These calculated values have been blurred a little, so none is exact

| Compound | Symmetry | System | Theory | Remark | Result |
|---|---|---|---|---|---|
| β-Si3N4 | - | V_N defect and substitutional C on the Si site side by side | approximate HSE06 | C_Si–v_N can rearrange into a lower defect | reaction energy gain for C_Si(0) + v_N(-1) → C_Si–v_N(-1) 1.68 eV |
| bixbyite In2O3 | - | Hf on In's site next to Hf on In's site | approximate HSE06 | - | neutral binding energy 0.05 eV |
| 4H-SiC | - | P in place of one C atom paired with P on the Si site | approximate HSE06 | - | pair binding energy (P_C(+1) + P_Si(+1) → P_C–P_Si(+2)) -0.01 eV |
| wurtzite AlN | - | zirconium substituting for aluminum next to a missing aluminum atom | approximate HSE06 | v_Al can rearrange into a lower defect | complex binding energy, Zr_Al(+1) + v_Al(-3) → Zr_Al–v_Al(-2) 1.77 eV |
| β-Ga2O3 | - | Sn at a Ga site next to a missing O atom | approximate HSE06 | - | binding energy (positive if they attract) (Sn_Ga(+1) + v_O(0) → Sn_Ga–v_O(+1)) 0.21 eV |
| diamond cubic Si | Fd-3m | Au on Si's site next to interstitial O | approximate HSE06 | - | complex binding energy with E_F at the conduction band's bottom 0.75 eV |
| theta-Al2O3 | - | Si on the Al sublattice as a nearest neighbour of a vacant Al site | approximate HSE06 | v_Al(-3) may not be converged | reaction energy gain for Si_Al(+1) + v_Al(-3) → Si_Al–v_Al(-2) 1.42 eV |
| Si2N2O | Cmc21 | H interstitial directly beside the O vacancy | approximate HSE06 | the atom fills the vacancy | neutral binding energy 1.12 eV |
| rutile SnO2 | P42/mnm | Sb_Sn-Ta_Sn pair | approximate HSE06 | - | binding energy (positive if they attract) (between neutral defects) 0.04 eV |
| cubic Y2O3 | Ia-3 | nearest-neighbour pair of substitutional Ge on the Y site and Si occupying one Y site | approximate HSE06 | - | binding energy associated with Ge_Y(-1) + Si_Y(+1) → Ge_Y–Si_Y(0) 0.93 eV |
| zinc-blende CdTe | - | substitutional Cl on the Te sublattice next to In on the Cd site | approximate HSE06 | - | binding energy when E_F lies at mid-gap -0.15 eV |
| monoclinic ZrO2 | P21/c | complex of Cl substituting for O and Sc occupying one Zr site at nearest-neighbour separation | approximate HSE06 | - | energy released by the reaction Cl_O(+1) + Sc_Zr(-1) → Cl_O–Sc_Zr(0) 0.76 eV |
| rutile TiO2 | - | nearest-neighbor pair of a vacant O site and F at an O site | approximate HSE06 | sensitive to the host's soft mode | neutral binding energy 0.09 eV |
| zinc-blende SiGe | - | Sn replacing a Ge atom beside Sb replacing a Si atom, an ordered alloy | approximate HSE06 | Sn_Ge(0) can rearrange into a lower defect | fixed-charge binding energy (q = +1) 0.06 eV |
| diamond-cubic Ge | - | C at a Ge site beside B substituting for Ge | approximate HSE06 | - | charge-neutral pair binding energy -0.33 eV |
| monoclinic HfO2 | - | C on O's site next to Zr on Hf's site | approximate HSE06 | - | binding energy (attraction positive) for C_O(+4) + Zr_Hf(0) → C_O–Zr_Hf(+4) 0.46 eV |
| quartz-type GeO2 | - | V_Ge-H_i complex | approximate HSE06 | v_Ge–H_i(-3) may not be converged; v_Ge–H_i can rearrange into a lower defect; v_Ge(-4) may not be converged; v_Ge can rearrange into a lower defect | association energy for v_Ge(-4) + H_i(+1) → v_Ge–H_i(-3) 4.52 eV |
| zinc-blende GaAs | - | nearest-neighbour pair of S occupying one As site and the N-on-As substitution | approximate HSE06 | - | E_B (neutral) -0.12 eV |
| cubic Sc2O3 | Ia-3 | V_O-V_O complex | approximate HSE06 | - | binding energy with the Fermi level at the host's own trapped hole's level -0.72 eV |
| ZrSiO4 | I41/amd | Y_Zr substitution beside La replacing a Zr atom | approximate HSE06 | a lower state of La_Zr–Y_Zr(+1) may be missing | defect-pair binding energy for La_Zr(+1) + Y_Zr(0) → La_Zr–Y_Zr(+1) 0.43 eV |
| HfZrO4 | Pc | substitutional aluminum on the hafnium sublattice paired with a N_O substitution, an ordered alloy | approximate HSE06 | - | binding energy for E_F pinned at the conduction band's bottom -0.09 eV |
| alpha-quartz SiO2 | - | carbon on the oxygen site paired with a Hf_Si substitution | approximate HSE06 | C_O–Hf_Si(+3) has rearranged away from the named sites; C_O–Hf_Si(+3) may not be converged; the host may rearrange around C_O–Hf_Si(+3) | stabilization energy of the pair in C_O(+2) + Hf_Si(0) + h⁺ → C_O–Hf_Si(+3) 2.04 eV |
| MgO | Fm-3m | complex of Na on the Mg sublattice and Na substituting for Mg at nearest-neighbour separation | approximate HSE06 | - | binding energy for Na_Mg(0) + Na_Mg(0) → Na_Mg–Na_Mg(0) 0.42 eV |
| InGaZnO4 | P2/m | H_i-O_i complex, an ordered alloy | approximate HSE06 | - | association energy for H_i(+1) + O_i(+1) → H_i–O_i(+2) 0.24 eV |
| wurtzite GaN | - | nearest-neighbour configuration of Cd on the Ga sublattice and the Zn_Ga substitutional defect | approximate HSE06 | - | pair binding energy at total charge -1 0.34 eV |
| rhombohedral LaAlO3 | - | complex of a single La vacancy and Si on the Al sublattice at nearest-neighbour separation | approximate HSE06 | - | binding energy associated with Si_Al(+1) + v_La(-2) → Si_Al–v_La(-1) 0.32 eV |
| α-CaF2 | - | Y on Ca's site next to interstitial F | approximate HSE06 | the host may rearrange around Y_Ca–F_i(-2); the host may rearrange around Y_Ca(-1) | binding energy (positive if they attract) (Y_Ca(-1) + F_i(-1) → Y_Ca–F_i(-2)) -0.36 eV |
| cuprite Cu2O | - | first-neighbour pair formed by the O vacancy and the Cu vacancy | approximate HSE06 | the host may rearrange around v_Cu(0) | fixed-charge binding energy (q = 0) -0.42 eV |